# ML estimates for possibly hypothetical materials

Calculations on Ta2Mn5Ru10W3 (space group Pnnn) with ML-r2SCAN meta-GGA yield a G of 119 GPa.
Calculations on Li2SrZnGa6N8 (space group P42/m) with ML-r2SCAN meta-GGA yield a G of 84 GPa.
With ML-r2SCAN meta-GGA, we obtain for HgMgTe₂ (space group R3m) a G of 13.9 GPa.
Calculations on AlZnSbTe (space group Pca2₁) with ML-r²SCAN+rVV10 yield a G of 27.5 GPa.
Calculations on VCu₃Se₂S₂ (space group Fddd) with ML-r²SCAN+rVV10 yield a G of 25.9 GPa.
With ML-r2SCAN meta-GGA, we obtain for ScY₃As₄ (space group R3̄m) a G of 57 GPa.
With ML-r²SCAN+rVV10, we obtain for PrNaSe₂ (space group R3̄m) a G of 25.9 GPa.
Calculations on V₃CuNi₂ (space group Cmmm) with ML-r2SCAN meta-GGA yield a G of 73 GPa.
Calculations on RhAlBaP₂ (space group I4̄m2) with ML-r2SCAN meta-GGA yield a G of 36.1 GPa.
With ML-r²SCAN+rVV10, we obtain for GaGeSb (space group R3̄m) a G of 35.4 GPa.
Calculations on PdIrRuSc (space group F4̄3m) with ML-r2SCAN meta-GGA yield a G of 69 GPa.
With ML-r2SCAN meta-GGA, we obtain for Mn₃V₂Hf (space group P4/mmm) a G of 65 GPa.